Formula; Symmetry; Theory; Ionisation energy [eV]
InScO3(10-11) surface; #167; ML-r2SCAN+rVV10; 6.2